Estimates from a network trained on simulations

rhombohedral Ga3O3(PO4) in R3m, No. 160, Al incorporated on the Ga sublattice (AlGa) by ML-r²SCAN with HSE06 band edges (remark: further charges may be stable) => (1+/0) level relative to the valence band maximum 1.11 eV
Cu3VTe4 in P-43m, Sm on Cu's site by ML-r²SCAN+rVV10 with HSE06 band edges (remark: further charges may be stable; 4f levels left out) => (1+/0) level relative to the valence band maximum 0.58 eV
tetragonal YSeF in P4/nmm, No. 129, Se vacancy (VSe) by ML-HSE06 hybrid DFT (remark: further charges may be stable) => (1+/0) level relative to the valence band maximum 1.94 eV
monoclinic Cu2CdSiSe2S2 in C2, No. 5, F incorporated on the Se sublattice (FSe) by ML-HSE06 hybrid DFT (remark: further charges may be stable) => (1+/0) level relative to the valence band maximum 1.79 eV